Calculated results with some random noise added

Q: What does approximate HSE06 give for C occupying one Al site and the N-on-O substitution side by side in α-Al2O3 (remark: C_Al–N_O(+4) has rearranged away from the named sites; N_O(+4) may not be converged)?
A: The binding energy at E_F = the valence band's top is 1.75 eV.

Q: What does approximate HSE06 give for a complex of beryllium in place of one gallium atom and carbon substituting for oxygen in β-Ga2O3?
A: The E_B (neutral) is 0.77 eV.

Task: estimate the approximate HSE06 result for the nearest-neighbour pair of P on the N sublattice and a vacancy on the Ga sublattice in wurtzite GaN (remark: P_N–v_Ga can rearrange into a lower defect).
Answer: binding energy of the -2 complex 2.48 eV

Q: What does approximate HSE06 give for Sc on Hf's site next to Sn on Hf's site in monoclinic HfO2 [P21/c]?
A: The binding energy (positive if they attract) (Sc_Hf(0) + Sn_Hf(0) → Sc_Hf–Sn_Hf(0)) is -0.07 eV.

Q: What does approximate HSE06 give for the first-neighbour pair formed by the C_Si substitutional defect and an interstitial N atom in silicon?
A: The binding energy (positive if they attract) (C_Si(0) + N_i(-1) → C_Si–N_i(-1)) is 0.37 eV.

Q: What does approximate HSE06 give for interstitial O with Hf occupying one Y site as its nearest neighbour in bixbyite Y2O3?
A: The binding energy (positive if they attract) (Hf_Y(+1) + O_i(+1) → Hf_Y–O_i(+2)) is -0.58 eV.

Task: estimate the approximate HSE06 result for the Mg_Si-V_O complex in α-quartz SiO2 [P3221].
Answer: stabilization energy of the pair in Mg_Si(-1) + v_O(0) → Mg_Si–v_O(-1) 2.32 eV

Q: What does approximate HSE06 give for interstitial H beside Al in place of one In atom in bixbyite In2O3?
A: The charge-neutral pair binding energy is 0.01 eV.

Q: What does approximate HSE06 give for a single Al atom replacing La and an extra O atom between lattice sites side by side in hexagonal La2O3?
A: The binding energy (positive if they attract) (Al_La(0) + O_i(-2) → Al_La–O_i(-2)) is 0.81 eV.

Q: What does approximate HSE06 give for an extra, interstitial hydrogen atom paired with an extra, interstitial nitrogen atom in 4H-SiC (remark: N_i can rearrange into a lower defect)?
A: The binding energy (positive if they attract) (H_i(+1) + N_i(0) → H_i–N_i(+1)) is 2.01 eV.

Q: What does approximate HSE06 give for Sc at a site normally held by Hf as a nearest neighbour of N substituting for O in Hf0.5Zr0.5O2 in hafnia's polar orthorhombic form, with Hf and Zr in alternate (001) planes?
A: The binding energy for N_O(-1) + Sc_Hf(-1) → N_O–Sc_Hf(-2) is -0.3 eV.

Task: estimate the approximate HSE06 result for a Cl_O substitution paired with substitutional nitrogen on the oxygen sublattice in cuprite Cu2O (remark: Cl_O–N_O(-1) has rearranged away from the named sites; Cl_O–N_O can rearrange into a lower defect).
Answer: binding energy (positive if they attract) (Cl_O(0) + N_O(-1) → Cl_O–N_O(-1)) 1.43 eV

Q: What does approximate HSE06 give for one N atom in place of a host S atom immediately neighbouring substitutional Cl on the S site in bulk 2H-WS2?
A: The binding energy (positive if they attract) (Fermi level at the conduction band's bottom) is 0.39 eV.

Task: estimate the approximate HSE06 result for a vacancy on the O site beside Ga substituting for Zr in monoclinic ZrO2.
Answer: energy gain upon Ga_Zr(0) + v_O(+2) → Ga_Zr–v_O(+2) 0.87 eV

Task: estimate the approximate HSE06 result for a single O vacancy adjacent to the N_O substitutional defect in Si2N2O [Cmc21].
Answer: binding energy (Fermi level at mid-gap) 0.06 eV

Task: estimate the approximate HSE06 result for Zn substituting for Ga beside Zn in place of one Ga atom in CuAu-I ordered InGaAs2 (an ordered alloy).
Answer: binding energy (positive if they attract) (Fermi level at the conduction band's bottom) -0.18 eV

Q: What does approximate HSE06 give for one Nb atom in place of a host Sn atom immediately neighbouring Zn occupying one Sn site in rutile SnO2 [P42/mnm]?
A: The binding energy (positive if they attract) (Nb_Sn(+1) + Zn_Sn(0) → Nb_Sn–Zn_Sn(+1)) is 0.73 eV.

Task: estimate the approximate HSE06 result for Si on Al's site next to a vacancy of Al in rhombohedral perovskite LaAlO3 (remark: the host may rearrange around Si_Al–v_Al(0)).
Answer: binding energy, neutral complex from neutral partners 5.03 eV

Q: What does approximate HSE06 give for Ga on Zn's site next to Hf on In's site in crystalline InGaZnO4, with Ga and Zn ordered in rows?
A: The binding energy (positive if they attract) (between neutral defects) is 0 eV.

Task: estimate the approximate HSE06 result for Ti on the Hf sublattice paired with a single Hf vacancy at nearest-neighbour distance in hafnon, HfSiO4 (remark: the host may rearrange around Ti_Hf–v_Hf(+1); the host may rearrange around v_Hf(+1)).
Answer: energy gain upon Ti_Hf(0) + v_Hf(+1) → Ti_Hf–v_Hf(+1) 0.81 eV

Task: estimate the approximate HSE06 result for F on the O sublattice paired with the O vacancy at nearest-neighbour distance in anatase TiO2.
Answer: binding energy for all-neutral constituents 0.16 eV

Task: estimate the approximate HSE06 result for the C_As substitutional defect with Be at a site normally held by Al as its nearest neighbour in zinc-blende AlAs (remark: Be_Al–C_As(0) may not be converged).
Answer: binding energy (positive if they attract) (Fermi level at the valence band's top) -0.28 eV

Task: estimate the approximate HSE06 result for Al at a site normally held by Zn directly beside Sn at a site normally held by Zn in wurtzite ZnO.
Answer: binding energy (positive if they attract) (Al_Zn(+1) + Sn_Zn(+1) + e⁻ → Al_Zn–Sn_Zn(+1)) 0.65 eV

Task: estimate the approximate HSE06 result for the first-neighbour pair formed by C at a site normally held by P and the Si-on-In substitution in zinc-blende InP.
Answer: binding energy (positive if they attract) (Fermi level at the valence band's top) 0.7 eV